Rough figures, taken from calculations and perturbed at random.

The interfacial segregation energy relative to bulk GaAs for the Ge-for-Al or Ge-for-Ga substitution at the heterointerface of Al₀.₂₅Ga₀.₇₅As on (001)-oriented GaAs (0.78×10¹⁴ per cm²), according to approximate r²SCAN, is about -0.02 eV.
When the In₀.₂₅Ga₀.₇₅N/GaN(0001) heterojunction with an interfacial Cu interstitial (2.85×10¹⁴ per cm²) is treated with approximate r²SCAN, the interfacial segregation energy relative to bulk GaN is about -0.48 eV.
Approximate HSE interfacial segregation energy relative to bulk In₀.₅Ga₀.₅P for the Be-for-Ga or Be-for-In substitution at the heterointerface of In₀.₅Ga₀.₅P on (001)-oriented GaAs (1.56×10¹⁴ per cm²): about -0.3 eV.
As for the Zn-for-Al or Zn-for-Ga substitution at the heterointerface of Al₀.₂₅Ga₀.₇₅As on (001)-oriented GaAs (0.78×10¹⁴ per cm²), the interfacial segregation energy relative to bulk Al₀.₂₅Ga₀.₇₅As with approximate r²SCAN comes out at -0.14 eV.
Question: For interstitial bromine at the interface of silicon grown on (001)-oriented Si₀.₇₅Ge₀.₂₅ (1.66×10¹⁴ per cm²) (remark: the alloy is an ordered stand-in), what is the interfacial segregation energy relative to bulk Si₀.₇₅Ge₀.₂₅ in approximate HSE? Answer: about -0.04 eV.
Note on substitutional In on Ge or Si sites at the Ge/Si(110) interface (1.59×10¹⁴ per cm²): energy change on moving the impurity from bulk germanium to the interface with approximate HSE is about 0.05 eV.
Approximate HSE puts the interfacial segregation energy relative to bulk Al₀.₂₅Ga₀.₇₅As for the Mg-for-Al or Mg-for-Ga substitution at the heterointerface of Al₀.₂₅Ga₀.₇₅As on (001)-oriented GaAs (1.56×10¹⁴ per cm²) at 0.0 eV.
Note that the approximate r²SCAN interfacial segregation energy relative to bulk AlN for the Mg-for-Al or Mg-for-Ga substitution at the heterointerface of AlN on (0001)-oriented GaN (2.85×10¹⁴ per cm²) is -0.26 eV.
In the case of substitutional C on Ge or Si sites at the Si₀.₇₅Ge₀.₂₅/Si(110) interface (1.19×10¹⁴ per cm²) (remark: the alloy is an ordered stand-in), the interfacial segregation energy relative to bulk Si₀.₇₅Ge₀.₂₅ from approximate r²SCAN is about 0.00 eV.
